Compound, Symmetry, System, Method, Remark, Result
trigonal W(N3)6, P-3, V_N defect, ML-DD-RSH-CAM, further charges may be stable, (+/0) CTL above the VBM 2.4 eV
RbCa18Bi9O8, P-6m2, (20-25) surface, ML-r²SCAN+rVV10, -, vacuum work function 3.2 eV
R-3m RbPrSe2(0001) on P42/mnm GeO2(110), -, -, ML-r²SCAN+rVV10, this method failed a lab check, work per unit area to separate the interface into two free surfaces 0.5 J m-2
monoclinic ordered CuIn0.5Ga0.5TeSe, C2, "Mg_Ga defect, in the growth limit that most favours this defect", ML-r²SCAN+rVV10 with HSE06 band edges, further charges may be stable, formation energy (E_F = E_g/2) 0.3 eV
CaH2, P63mc, -, ML-r²SCAN and r²SCAN+rVV10, -, static relative permittivity 11
Y3AsP3, I4mm, -, ML-DFT (r2SCAN), -, rigidity modulus 51 GPa
glassy Si0.46Zn0.4W0.14O1.74, -, -, ML-r²SCAN+rVV10, a learned potential made the glass, energy of formation -2.4 eV/atom
orthorhombic Zn3Cu3Si4, Pmmn, -, ML-DFT (r2SCAN), without LO-TO splitting, highest optical phonon frequency at Γ 382 cm⁻¹